Surrogate-model predictions for real and hypothetical materials:

Within ML-r2SCAN+rVV10, TiN(001) on LiGaO2(010) (β-NaFeO2 structure) (remark: this method failed a lab check) is found to have a work of separation of 1.43 J/m².